Estimates for ideal, clean interfaces

1. ZrNi₃ (0001) [P6₃/mmc]/MgB₂ (101̄1) [P6/mmm]: estimated r2SCAN+rVV10 work of separation 3.52 J m⁻²
2. Cs (110) [Im3̄m]/Ho₂O₃ (110) [Ia3̄]: estimated r2SCAN+rVV10 (remark: this method failed a lab check: work of separation) work of separation 0.77 J m⁻²
3. Ni (001) on a C49-structured TiSi₂ (001) substrate: estimated r2SCAN+rVV10 (remark: this method has passed no lab check, and failed one on pairs that react) work of separation 4.49 J m⁻²
4. LaH₂ (111) [Fm3̄m]/ThP (100) [Fm3̄m]: estimated r2SCAN+rVV10 work of separation 1.28 J m⁻²
5. Ir (111) [Fm3̄m]/SnO (001) [P4/nmm]: estimated r2SCAN+rVV10 (remark: this method failed a lab check: work of separation) work of separation 2.06 J m⁻²
6. Fm-3m Pd(100) on Fm-3m SrF2(110): estimated r2SCAN+rVV10 (remark: this method failed a lab check: work of separation) work of separation 0.65 J m⁻²
7. Zr₉S₂ (001) [I4₁/amd]/V₃Sn (100) [Pm3̄n]: estimated r2SCAN+rVV10 work of separation 3.86 J m⁻²
8. FeB (001) [Pnma]/TiC (100) [Fm3̄m]: estimated r2SCAN+rVV10 work of separation 3.01 J m⁻²
9. Nb₃S₄ (101̄0) [P6₃/m]/MnPt (110) [P4/mmm]: estimated r2SCAN+rVV10 work of separation 1.82 J m⁻²
10. P63/mmc Zr(10-10) on Pnma ZrPtGe(101): estimated r2SCAN+rVV10 work of separation 3.91 J m⁻²
11. C (0001) [P6₃/mmc]/Co₂B (211) [I4/mcm]: estimated r2SCAN+rVV10 work of separation 0.25 J m⁻²
12. Cs₂HgO₂ (001) [I4/mmm]/K₃Sb (0001) [P6₃/mmc]: estimated r2SCAN+rVV10 work of separation 0.31 J m⁻²
13. Li (110) [Im3̄m]/KAs (001) [P2₁2₁2₁]: estimated r2SCAN+rVV10 (remark: this method failed a lab check: work of separation) work of separation 0.41 J m⁻²
14. Ta (110) on a LaScO₃ (010) substrate: estimated r2SCAN+rVV10 (remark: this method failed a lab check: a work of adhesion's change between two substrates) work of separation 2.02 J m⁻²
15. Cmcm YSi(001) on P6/mmm NbAu2(11-20): estimated r2SCAN+rVV10 work of separation 2.86 J m⁻²
16. Re (0001) [P6₃/mmc]/PdCu₃ (110) [Pm3̄m]: estimated r2SCAN+rVV10 work of separation 3.73 J m⁻²
17. Sn (110) [I4₁/amd]/BaMg₂Bi₂ (0001) [P3̄m1]: estimated r2SCAN+rVV10 (remark: this method failed a lab check: work of separation) work of separation 0.77 J m⁻²
18. Ni₂Ge (100) [Pnma]/CsPbBr₃ (010) [Pnma]: estimated r2SCAN+rVV10 (remark: this method failed a lab check: work of separation) work of separation 0.91 J m⁻²
19. Ta₂B (101) [I4/mcm]/NbIr₃ (110) [Pm3̄m]: estimated r2SCAN+rVV10 work of separation 7.27 J m⁻²
20. RuAl (110) [Pm3̄m]/CaO (100) [Fm3̄m]: estimated r2SCAN+rVV10 (remark: this method failed a lab check: work of separation) work of separation 1.09 J m⁻²
21. TbNiSb (110) [F4̄3m]/GaP (110) [F4̄3m]: estimated r2SCAN+rVV10 work of separation 1.44 J m⁻²
22. Zr₃Al₃C₅ (0001) [P6₃/mmc]/SrCl₂ (111) [Fm3̄m]: estimated r2SCAN+rVV10 (remark: this method failed a lab check: work of separation) work of separation 0.54 J m⁻²
23. Cmcm VB(111) on Pnma Fe3C(010): estimated r2SCAN+rVV10 work of separation 5.4 J m⁻²
24. R-3 Mo3Te4(10-11) on P63/mmc Os(0001): estimated r2SCAN+rVV10 work of separation 1.96 J m⁻²
25. P63/mmc Zr(0001) on Imma BaAg2(011): estimated r2SCAN+rVV10 work of separation 1.8 J m⁻²
26. Ni₃B (001) [Pnma]/Au (111) [Fm3̄m]: estimated r2SCAN+rVV10 work of separation 3.05 J m⁻²
27. Os (0001) on a MgWO₄ (1̄11) substrate: estimated r2SCAN+rVV10 (remark: this method failed a lab check: a work of adhesion's change between two substrates) work of separation 1.43 J m⁻²
28. BeTe (100) [F4̄3m]/NaYS₂ (101̄4) [R3̄m]: estimated r2SCAN+rVV10 work of separation 0.94 J m⁻²
29. I4/mmm Y2BiO2(101) on P63/mcm Hf5Si3(0001): estimated r2SCAN+rVV10 work of separation 2.25 J m⁻²
30. CoGa (110) [Pm3̄m]/PdCoO₂ (0001) [R3̄m]: estimated r2SCAN+rVV10 work of separation 4.52 J m⁻²
31. Fm-3m Fe3Al(110) on P42/nmc HfO2(100): estimated r2SCAN+rVV10 (remark: this method failed a lab check: work of separation) work of separation 1.64 J m⁻²
32. PrMg (110) [Pm3̄m]/MgPd (111) [Pm3̄m]: estimated r2SCAN+rVV10 work of separation 2.45 J m⁻²